ML-DFT (r2SCAN) predicts that monoclinic InRh3 (P21/m) has a bulk modulus B_0 of 206 GPa.
ML-DFT (r2SCAN) predicts that tetragonal Sr2PdZn4Si3 (P-4m2) has a bulk modulus B_0 of 76 GPa.
ML-DFT (r2SCAN) gives orthorhombic YFeSc4O8 (Pmn21) a bulk modulus B_0 of 168 GPa.
ML-r2SCAN+rVV10 gives tetragonal KNiCoTe2 (I-4m2) a bulk modulus B_0 of 37.3 GPa.
ML-DFT (r2SCAN) predicts that monoclinic V6CS2 (C2/m) has a bulk modulus B_0 of 208 GPa.
ML-DFT (r2SCAN) predicts that orthorhombic Na7Rh2Au2 (Imm2) has a bulk modulus B_0 of 31.7 GPa.
ML-DFT (r2SCAN) gives trigonal TiMo3In2B2 (P3m1) a bulk modulus B_0 of 166 GPa.
ML-DFT (r2SCAN) predicts that cubic Na4Ta2SiO9 (Fm-3m) has a bulk modulus B_0 of 152 GPa.